Surrogate-model predictions

[ML-r2SCAN+rVV10] MgAg (100)/TiSe (10-10): work of separation = 1 J/m²
[ML-r2SCAN+rVV10] SrAg5 (10-10)/TiO2 (100) (P4_2/mnm) (remark: this method failed a lab check: work of separation): work of separation = 1.4 J/m²
[ML-r2SCAN+rVV10] Pnma Ru2Si(010) on R-3c LaCuO3(10-14): work of separation = 3.3 J/m²
[ML-r2SCAN+rVV10] ZrMo2 (100)/TlAlF4 (001) (remark: this method failed a lab check: work of separation): work of separation = 1.3 J/m²